# Predictions of a model fitted to DFT for materials that may not exist

Compound, Symmetry, Case, Method, Remark, Result
Hf6WCl12, R-3, -, ML-r²SCAN, -, bulk modulus B 22.8 GPa
Mg2SnPBr3, P4/nmm, (113) surface, ML-r2SCAN+rVV10, -, electron work function 4.32 eV
Ca0.5Pb0.5Zr0.25Hf0.75O3/La0.5Bi0.5Sc0.5Lu0.5O3 on KTaO3(001), -, -, an ML model of a dielectric-dependent hybrid+SOC, this method failed a lab check, conduction band offset of La0.5Bi0.5Sc0.5Lu0.5O3 with respect to Ca0.5Pb0.5Zr0.25Hf0.75O3 -0.61 eV
trigonal rubidium hexafluorohafnate(11-20) surface, No. 164, from the bulk band edges, ML-r²SCAN, -, ionisation energy 9.41 eV